Estimates, from a fitted model

# ML-estimated high-frequency relative permittivity; ML-estimated thermal conductivity [W/(cm K)]; ML-estimated shear modulus [GPa]; ML-estimated bulk modulus [GPa]; ML-estimated Young modulus [GPa]
Sr₀.₁₄Mn₀.₈₆F₂ (#136) 2.14 0.028 30 83 77
Rb3SnI5 3.84 0.0037 5.4 10.1 13.8
ZnSm₂Se₄ 6.7 0.014 25 58 65
Ca₂Ag₃I₇ 4.40 0.0035 8 19.2 21.5
LiCo(MoO4)2 4.26 0.021 33 62 84
TlAlS₂ 6.0 0.011 16 33.2 40.5
C3N 4.16 0.36 35 40.2 84
Sb3Se5 15.5 0.010 14 30.3 35.4
CeOs4Br12 5.9 0.013 10 22.0 26.7
Na₀.₅Li₀.₅Cl (#225) 2.53 0.032 17 28.2 40.7
thallium(III) bromide 4.88 0.0043 5.7 12.7 14.8
Mg₀.₉₆Fe₀.₀₄O 3.01 0.17 120 166 289
thulium(III) bromide 3.41 0.013 9 17.3 23.1
Ge₀.₁₉₆₅Sn₀.₇₈₅₉Se 15.5 0.008 17 33.9 41.0
Fd-3m Pb1.83Mg0.36Nb1.64O6.39 5.6 0.010 44 98 112
Eu₄Mn₆Mo₉Se₂O₂₈ 6.2 0.024 50 123 130